Machine-learning estimates, not calculations

Na2PtO2(011)/Sc2S3(001) junction by surrogate r2SCAN+rVV10 → separation work 1 J m-2